Surrogate-model predictions

With ML-HSE06, we obtain for the Si_Hf-Ni_i associate in polar orthorhombic hafnia in Pca2_1, #29 an Eb (isolated defects minus complex) for n-type limit, EF = Ec of 0.9 eV.